Surrogate-model predictions

| Formula | Theory | Work of separation per unit area [J/m2] |
|---|---|---|
| Pm-3m MgAg(110) on Fm-3m ThSe(100) | ML-predicted r2SCAN+rVV10 | 1.06 |